Neither calculated nor measured, every value below is a machine-learned model's estimate of what the named method would find. Some random noise has been added.

Entry for the Mo(110)/V-ended A15-type V3Si(001) stack with 1/2 ML of O between the layers (remark: not checked against measurements): surrogate r2SCAN relaxed separation work = about 2.1 J/m².
The surrogate r2SCAN functional places the work of adhesion (energy per area to part the interface into relaxed surfaces, leaving the impurity where the energy is lower) for the Pt(111)-on-Nb2O5(111) (B-type pentoxide structure) interface carrying 0.53 ML of B (remark: not checked against measurements) at about 1.5 J/m².
According to surrogate r2SCAN+rVV10, the relaxed adhesion energy (work per area to split the interface, minimized over which surface keeps the impurity) for a film of Cu(001) on rutile-type SnO2(110) with 10.5 C atoms per square nanometre at the interface (remark: this method failed a lab check: a work of adhesion's change between two substrates) equals about 0.43 J/m2.
Modelling TiN(001) on Mo2C(111) (ζ-Fe2N structure) with H at a coverage of 0.56 ML between them (remark: not checked against measurements) with surrogate r2SCAN, one finds that the relaxed film-substrate work of separation is 1.0 J/m².
Surrogate r2SCAN predicts the film-substrate work of separation (including relaxation, with the impurity remaining on the surface where it is more stable) for a film of Na(110) on N-ended ε-TaN-type TaN(11-21) with O at a dose of 1.1e15 cm^-2 at the interface (remark: not checked against measurements) to be 1.71 J/m².
In surrogate r2SCAN, the impurity-modified work of separation associated with baddeleyite-type ZrO2(-111) coated with Ir(111), with Zr at 6.8 atoms per nm² at the boundary (remark: not checked against measurements) is 1.63 J/m².
For an overlayer of Ru(0001) on Pd-ended PdCoO2(0001) (delafossite structure) with S at a coverage of 3/4 ML at the buried interface (remark: this method has passed no lab check, and failed one on pairs that react), the relaxed work of separation (cost per unit area of detaching the film, with the impurity on the more favourable face) expected from surrogate r2SCAN+rVV10 is 2.98 J/m².
Next is Co(0001) on TiO2-ended cubic perovskite-type SrTiO3(001) with N at 2/3 monolayer coverage trapped beneath the film (remark: not checked against measurements), where surrogate r2SCAN puts the work of separation after relaxation at 0.2 J/m².
Based on surrogate r2SCAN, the relaxed work of separation for Ni(111)/Y2O3(110) (bixbyite structure) with a sheet density of 5.1e14 Cl atoms per cm² between film and substrate (remark: not checked against measurements) is estimated at 0.3 J/m².
Surrogate r2SCAN+rVV10 puts the relaxed separation energy per unit area for the Cu(001)/polar orthorhombic hafnia-type HfO2(110) stack with 12.3 atoms/nm² of C between the layers (remark: this method failed a lab check: a work of adhesion's change between two substrates) at 0.72 J/m².
For Ni(001) on rutile-type TiO2(110) with an amount of Cl equivalent to 0.54 ML where the two meet (remark: not checked against measurements), the surrogate r2SCAN relaxed work of separation (cost per unit area of detaching the film, with the impurity on the more favourable face) is 0.0 J/m2.
